Ca2 Mg1 S2 Se1 (space group I4/mcm), Al-for-Mg substitution by ML-DD-RSH-CAM (remark: further charges may be stable) => transition level below conduction band (0/-1) 0.4 eV